Machine-learning estimates, not calculations

[ML-r2SCAN] ordered zinc blende InGaAs2 in P-4m2, Be interstitial migration, neutral charge state: migration barrier = 0.82 eV
[ML-estimated r2SCAN] 3C-SiC in F-43m, migration of the In_Si–Vac_Si pair, 3+ charge state: migration barrier = 6.2 eV
[ML-predicted HSE06] zinc-blende GaP in F-43m, N on P's site next to interstitial Fe: binding energy Eb (neutral defects, isolated defects minus complex) = 0.2 eV
[ML-r2SCAN] monoclinic HfO2 in P21/c, Ru interstitial migration, 2+ charge state: migration barrier = 3.7 eV